Rough figures, taken from calculations and perturbed at random

Q: What does approximate r2SCAN give for interstitial Ag diffusion in ZnO (P63mc) (wurtzite, charge +1)?
A: The migration barrier (within the (0 0 1) plane) is 0.1 eV.